Estimates for ideal, clean interfaces

According to estimated r²SCAN+rVV10, HfRu (110) on NbGa3 (112) has an ideal work of separation (W_sep) of 3.66 J/m².
According to estimated r²SCAN+rVV10, Pt(111) on Sn-ended Ti2SnC(0001) (211 MAX structure) (remark: this method has passed no lab check, and failed one on pairs that react) has a separation work of 3.53 J/m².
According to estimated r²SCAN+rVV10, BeO (11-20) on Ca2AsI (10-14) has an ideal work of separation (W_sep) of 0.46 J/m².
At the estimated r²SCAN+rVV10 level, P-3m1 HfTe2(0001) on R-3 MnTiO3(0001) (remark: this method failed a lab check: work of separation) shows an ideal work of separation (W_sep) of 0.5 J/m².
According to estimated r²SCAN+rVV10, P6/mmm YB2(11-20) on R-3m KDyS2(10-14) (remark: this method failed a lab check: work of separation) has an ideal work of separation (W_sep) of 1.18 J/m².
According to estimated r²SCAN+rVV10, PdTe2 (0001) on NaInSe2 (10-11) (remark: this method failed a lab check: work of separation) has an ideal work of separation (W_sep) of 0.31 J/m².
At the estimated r²SCAN+rVV10 level, TaTe2 (20-1) on YScO3 (110) (remark: this method failed a lab check: work of separation) shows an ideal work of separation (W_sep) of 0.46 J/m².
At the estimated r²SCAN+rVV10 level, CuRhO2 (10-14) on Ag2O3 (110) shows an ideal work of separation (W_sep) of 2.15 J/m².